Estimates for ideal, clean interfaces

BiOCl(001) on MgAl2O4(100)
functional: ML-estimated r²SCAN+rVV10
work of separation (WoS): 1.1 J/m²

Im-3m Cs(110) on P4/nmm HfSiS(001)
functional: ML-estimated r²SCAN+rVV10
work of separation (WoS): 0.6 J/m²